ML-r2SCAN+rVV10 gives CuZn(110) on Mo2N(101) (anti-anatase structure) (remark: this method failed a lab check) a W_sep of 2.73 J/m².
ML-r2SCAN+rVV10 gives the LaPO4(001) (monazite structure)/Sr(001) interface (remark: this method failed a lab check) a W_sep of 0.78 J/m².
ML-r2SCAN+rVV10 predicts that the Ti-terminated Ti2AlC(0001) (211 MAX structure)/Cu(001) interface (remark: this method failed a lab check) has a W_sep of 4.32 J/m².
ML-r2SCAN+rVV10 gives the B-terminated TiB2(0001) (aluminium diboride structure)/Mg(0001) interface (remark: this method failed a lab check) a W_sep of 3.66 J/m².
ML-r2SCAN+rVV10 gives the MgO(110) (rock salt structure)/CuPd(110) interface (remark: this method failed a lab check) a W_sep of 1.93 J/m².
ML-r2SCAN+rVV10 predicts that the Ti2N(101) (anti-rutile structure)/Al(111) interface (remark: this method failed a lab check) has a W_sep of 2.77 J/m².
ML-r2SCAN+rVV10 predicts that the V-terminated SrVO3(001) (cubic perovskite structure)/Cu3Au(111) interface (remark: this method failed a lab check) has a W_sep of 1.15 J/m².
ML-r2SCAN+rVV10 gives the Ta3N5(011) (pseudobrookite structure)/NiAl(110) interface (remark: this method failed a lab check) a W_sep of 1.40 J/m².
ML-r2SCAN+rVV10 predicts that Tl(0001) on VB(111) (CrB structure) (remark: this method failed a lab check) has a W_sep of 1.64 J/m².
ML-r2SCAN+rVV10 gives the BaO(001) (rock salt structure)/Au(111) interface (remark: this method failed a lab check) a W_sep of 0.80 J/m².
ML-r2SCAN+rVV10 gives Ta(110) on BaO-ended BaSnO3(001) (cubic perovskite structure) (remark: this method failed a lab check) a W_sep of 1.23 J/m².
ML-r2SCAN+rVV10 gives the B-terminated TaB2(0001) (aluminium diboride structure)/Fe(110) interface (remark: this method failed a lab check) a W_sep of 4.56 J/m².
ML-r2SCAN+rVV10 gives the Ta3N5(110) (pseudobrookite structure)/Ta(110) interface (remark: this method failed a lab check) a W_sep of 3.03 J/m².
ML-r2SCAN+rVV10 predicts that the BeAl2O4(100) (olivine structure)/Ir(001) interface (remark: this method failed a lab check) has a W_sep of 2.05 J/m².
ML-r2SCAN+rVV10 gives the VN(001) (rock salt structure)/Sn(100) interface (remark: this method failed a lab check) a W_sep of 0.95 J/m².
ML-r2SCAN+rVV10 gives the Ti-terminated Ti2GaC(0001) (211 MAX structure)/Os(0001) interface (remark: this method failed a lab check) a W_sep of 6.08 J/m².
ML-r2SCAN+rVV10 predicts that the AlF3(01−12) (rhombohedral trifluoride structure)/Pb(111) interface (remark: this method failed a lab check) has a W_sep of 0.24 J/m².
ML-r2SCAN+rVV10 gives W(110) on LaInO3(010) (orthorhombic perovskite structure) (remark: this method failed a lab check) a W_sep of 3.07 J/m².
ML-r2SCAN+rVV10 predicts that the Y2SiO5(−111) (X2 oxyorthosilicate structure)/AgMg(110) interface (remark: this method failed a lab check) has a W_sep of 1.09 J/m².
ML-r2SCAN+rVV10 gives Cd(0001) on GeO2(110) (rutile structure) (remark: this method failed a lab check) a W_sep of 0.87 J/m².
ML-r2SCAN+rVV10 predicts that the Nb-terminated Nb2AlC(0001) (211 MAX structure)/La(111) interface (remark: this method failed a lab check) has a W_sep of 2.99 J/m².
ML-r2SCAN+rVV10 predicts that the PtSi(011) (MnP structure)/NiAl(110) interface (remark: this method failed a lab check) has a W_sep of 2.53 J/m².
ML-r2SCAN+rVV10 predicts that Ag(001) on S-ended Ti2SC(0001) (211 MAX structure) (remark: this method failed a lab check) has a W_sep of 1.55 J/m².
ML-r2SCAN+rVV10 predicts that the Pt-terminated PtCoO2(0001) (delafossite structure)/TiN(001) interface (remark: this method failed a lab check) has a W_sep of 4.05 J/m².